{"formula": "Li₁₀MgSc₈GeS₂₀", "sg": "P2/m, #10", "case": "(151)-oriented surface", "xc": "ML-DFT (r2SCAN)", "E_vac − E_VBM [eV]": 5.68}